Machine-learning estimates, not calculations

MnGa(001) [P4/mmm] on top of Ni<sub>2</sub>In<sub>3</sub>(01-11) [P-3m1] was studied in ML-predicted r2SCAN+rVV10, where its ideal work of separation (W<sub>sep</sub>) equals 2.6 J/m2.

Within ML-predicted r2SCAN+rVV10, BaAg<sub>5</sub>(10-10) [P6/mmm] on top of CdBr<sub>2</sub>(0001) [P6<sub>3</sub>mc] [4H polytype] (remark: this method failed a lab check: work of separation) is found to have an ideal work of separation (W<sub>sep</sub>) of 0.6 J/m2.